formula & symmetry & case & method & remark & result \\
\hline
bcc W (110) covered by Hf$_{3}$AlN (001) & - & - & ML-r²SCAN+rVV10 & this method failed a lab check & work of interfacial separation 4.38 J/m2 \\
ordered CdSe$_{0.5}$S$_{0.5}$ & P3m1 & sulfur on the cadmium site (SCd) & ML-r²SCAN+rVV10 with HSE06 band edges & further charges may be stable & acceptor ionization energy (0/−) 1.35 eV \\
CaSe & C2/m & - & ML-r²SCAN+rVV10 & without LO-TO splitting & highest optical phonon frequency at Γ 219 1/cm \\
monolayer PbI2 on Ru(10-10) & - & - & ML-r²SCAN+rVV10 & - & unrelaxed separation energy per unit area 1.03 J/m2 \\
ScPt (111) covered by La$_{2}$SiO$_{5}$ (010), coincidence cell 2 & - & - & ML-r²SCAN+rVV10 & this method failed a lab check & work of interfacial separation 1.54 J/m2 \\
Na$_{4}$TeO$_{5}$ & I4 & - & ML-DFT-r2SCAN & - & shear modulus G 40.5 GPa \\
Er$_{3}$Si$_{5}$/AlN (0001) & - & - & ML-r²SCAN with HSE06 band edges & this method failed a lab check; 4f levels left out & n-type barrier height 2.59 eV \\
LuSi on AlAs(001) & - & - & ML-DFT-r2SCAN & - & interfacial energy per unit area (γ$_{int}$) 0.08 J/m2 \\
Fe$_{77}$Ni$_{7}$B$_{16}$ metallic glass (at.%) & - & - & ML-DFT-r2SCAN & a learned potential made the glass & ρ 7.50 g/cc \\
a-SiO$_{2}$/a-HfO$_{2}$ interface with Sr–Ce oxide interlayer (cation ratio 75:25) & - & - & ML-DFT-r2SCAN & a learned potential made the glass; this method failed a lab check; the HfO2 is largely crystalline & V$_{th}$ shift -0.912 V \\
P-4m2 Ga2AsP(100) [zincblende (110)] on I-4 ZnGa2Te4(001), fit 2 & - & - & ML-r²SCAN+rVV10 with HSE06 band edges & - & ΔE$_{v}$ (film relative to the substrate) 0.17 eV \\
V$_{3}$Er$_{2}$Si$_{4}$ & P2$_{1}$/c & (100)-oriented surface & ML-RPBE & - & DFT-RPBE adsorption energy E$_{ads}$ of C 2.06 eV \\
Ga$_{4}$Ir$_{2}$CuSc & R-3m & - & ML-DFT-r2SCAN & - & ħω_p 4.96 eV \\
Zn$_{3}$TeO$_{6}$ & I-43m & - & ML-DFT-HSE06 & - & estimated bandgap energy 3.05 eV \\
bilayer PdSI2 & - & - & ML-r²SCAN+rVV10 & this method failed a lab check & interlayer separation energy 0.280 J/m2 \\
Pu$_{3}$Y & Pm-3m & (221)-oriented surface & ML-DFT-r2SCAN & - & surface energy σ 1.10 J/m2 \\
ZnPt$_{5}$Si & P4/mmm & - & ML-DFT-PBEsol & - & shear modulus G 83 GPa \\
a-(SiO$_{2}$)$_{0.692}$(GeO$_{2}$)$_{0.227}$(P$_{2}$O$_{5}$)$_{0.081}$ & - & - & ML-r²SCAN+rVV10 & a learned potential made the glass & E 60 GPa \\
K3CoTeAs7 & P213 & - & ML-r²SCAN+rVV10 & - & m$_{h}$ 3.4 m_e \\
GaYSe$_{2}$ & R-3m & - & ML-DFT-HSE06 & - & estimated bandgap energy 1.00 eV \\
BaAuGaSe3 & Pccn & - & ML-r²SCAN+rVV10 & without LO-TO splitting & highest optical phonon frequency at Γ 272 1/cm \\
W$_{2}$AlNa$_{2}$N$_{7}$ & P-3m1 & - & ML-DFT-HSE06 & - & estimated bandgap energy 1.99 eV \\
Pa$_{5}$Ca$_{10}$Sb$_{6}$P$_{9}$ & P2$_{1}$ & temperature: 300 & ML-DFT-r2SCAN & - & r2SCAN-BTE orientationally averaged lattice thermal conductivity at 300 K in the isotopically pure limit 2.42 W/mK \\
Ba$_{0.5}$Ca$_{0.5}$HfO$_{3}$–LaScO$_{3}$ heterointerface, strained to KTaO$_{3}$ (001) & - & - & an ML model of a dielectric-dependent hybrid + SOC & this method failed a lab check & ΔE$_{c}$ (second layer relative to the first layer) 0.78 eV \\